{"formula": "(103) Mn2C surface", "sg": "I4/mcm", "xc": "ML-RPBE", "work function Φ [eV]": 3.91}
{"formula": "(131) Ti2NbIn3 surface", "sg": "Cmmm", "xc": "ML-r²SCAN", "work function Φ [eV]": 4.29}
{"formula": "(100) IrBe2Al surface", "sg": "F-43m", "xc": "ML-r²SCAN", "work function Φ [eV]": 4.15}
{"formula": "(01-12) NbV2InCu5Ru surface", "sg": "P321", "xc": "ML-r2SCAN+rVV10", "work function Φ [eV]": 4.48}